Formula	Space group	Method	Resistivity ρ at 300 K [uOhm cm]
CoMnTi$_2$	P4/mmm	ML-PBEsol + SOC	13
Ni$_{47}$Cu$_8$Ga$_8$Dy	Cmmm	ML-r2SCAN	12
SiTi$_3$N$_4$	Pm$\bar{3}$m	ML-r2SCAN	32
Pd$_3$ScMg$_2$Tb$_3$	P$\bar{6}$2m	ML-r2SCAN	74
Mg3GaN	Cmcm	ML-r2SCAN	18
Sr2Pd6P	C2/m	ML-PBEsol	29
Ti$_2$InSi$_4$Ir$_5$Pt	P1	ML-r2SCAN	72
CaLa2Ir	P-62m	ML-r2SCAN	93
OBi$_3$	Im$\bar{3}$	ML-PBEsol + SOC	74
La7Zr2Mn3Ni8	P2/m	ML-r2SCAN	152
AgIr$_7$	Fm$\bar{3}$m	ML-r2SCAN	8
ordered Hf$_{0.75}$Ti$_{0.25}$C	R$\bar{3}$m	ML-PBEsol	14
Sc4Ir7Ge6	Im-3m	ML-r2SCAN	51
Y$_3$Sc$_3$SiNi$_2$	Fmm2	ML-PBEsol + SOC	183
Mg$_2$NiSn$_2$As$_6$Rh$_6$	R$\bar{3}$m	ML-r2SCAN	62
orthorhombic Be4Sr3LuP4	Fmm2	ML-r2SCAN	37
In$_3$Zr	I4/mmm	ML-r2SCAN	14
Pt$_2$SrGe	Pmmn	ML-r2SCAN	20
Sn$_4$Ag$_4$Y$_3$	C2/m	ML-r2SCAN	28
V$_2$Zr$_2$GeSi	P4mm	ML-r2SCAN	21
InNi$_6$As	P4/mmm	ML-PBEsol + SOC	29
SrPdPt3	Cmcm	ML-r2SCAN	29
Pt$_6$Pd$_7$Ag$_6$Cu$_{38}$Ca$_7$	Cmc2$_1$	ML-PBEsol	11
TiY$_2$P$_6$	F$\bar{4}$3m	ML-r2SCAN	64